Machine-learning estimates for materials that may not exist (not simulated directly)

When P63/mmc Ti2GaN(0001) on Fm-3m BaTe(100) is calculated with ML-r2SCAN+rVV10 (remark: this method failed a lab check), the work of separation is 1.41 J/m². We ran ML-r2SCAN on amorphous W$_{0.46}$Ni$_{0.26}$Ti$_{0.21}$Ta$_{0.07}$ alloy (remark: a learned potential made the glass) and found that its formation energy is 0.13 eV/atom. We ran ML-r2SCAN+rVV10 with HSE06 band edges on P63/m Nb3S4(11-20) on R-3 In6WO12(0001) (remark: this method failed a lab check) and found that its electron barrier is 0.11 eV. When Y migration by the vacancy mechanism in CaY2O4 (space group P-1) (charge: 3, path: the easiest) is calculated with ML-HSE06 on a learned potential's paths, the migration barrier is 2.28 eV. We ran ML-RPBE on the C$_{3}$Mo$_{2}$Zr$_{2}$(11$\bar{2}$) surface (space group C2/m) and found that its adsorption energy of O by RPBE is -1.59 eV. When boron replacing silicon (B$_{\mathrm{Si}}$) in Al$_{2}$O$_{5}$Si (space group Pnma) is calculated with ML-r2SCAN with HSE06 band edges (remark: further charges may be stable), the transition level above valence band (0/-1) is 1.85 eV. We ran ML-r2SCAN on Co$_{2}$GePSr (space group Immm) and found that its plasma frequency is 3.34 eV. When the NdCd(110)/MgAl$_{2}$O$_{4}$(110) interface is calculated with ML-r2SCAN+rVV10 with HSE06 band edges (remark: this method failed a lab check; 4f levels left out), the electron barrier is 2.61 eV. When Sr0.5Ca0.5Zr0.75Sn0.25O3/PbSnO3 on SrHf0.75Ti0.25O3(001) is calculated with an ML model of a dielectric-dependent hybrid+SOC (remark: this method failed a lab check), the hole barrier from the first layer into the second is -1.14 eV. When Ag2SiS3 (space group Cmc21) is calculated with ML-r2SCAN, the static dielectric constant is 9.2. When Cs$_{11}$Ga$_{5}$H$_{42}$K$_{3}$Mn$_{3}$ (space group P1) is calculated with ML-r2SCAN, the static dielectric constant is 7.5. We ran ML-r2SCAN on Cu$_{2}$Ge$_{6}$In$_{3}$Pd$_{30}$Pt (space group Pmmm) and found that its formation energy is -0.37 eV per atom.